# Estimates from a network trained on simulations for possibly hypothetical materials (not calculations)

Calculations on ScZrTc4 (space group P63mc) with ML-r2SCAN yield a plasma frequency of 3.5 eV.